Machine-learning estimates, not calculations

crystal & symmetry & case & functional & remark & result \\
\hline
beta-Ga2O3 & C2/m & Mo on Ga's site next to interstitial Li & surrogate HSE06 & shallow levels aren't counted & ε(2+/+) − E$_{v}$ 2.72 eV \\
monoclinic ZnGaInO4 & P2/m & boron atom occupying a zinc lattice site adjacent to a sodium atom occupying a gallium lattice site, an ordered alloy & surrogate HSE06 & shallow levels aren't counted & ε(0/-) − E$_{v}$ 0.9 eV \\